crystal & symmetry & case & theory & remark & result \\
\hline
Cd(0001) on LiTaO3(10−10) (lithium niobate structure) & - & - & ML-r²SCAN+rVV10 & this method failed a lab check & ideal work of separation (W_sep) 0.4 J m⁻² \\
trigonal LiPtSbO6 & #163 & - & ML-DFT-r2SCAN & - & rigidity modulus 43 GPa \\
Si–B–N–H glass (52 at.% Si, 7 at.% B, 23 at.% N and 18 at.% H, density 2.413 g/cm³) & - & - & ML-r²SCAN+rVV10 & a learned potential made the glass & E-modulus 127 GPa \\
SbLa2Se3 & P-3m1 & neutral Se vacancy, Se-rich & ML-r²SCAN+rVV10 & - & energy of formation 3.3 eV \\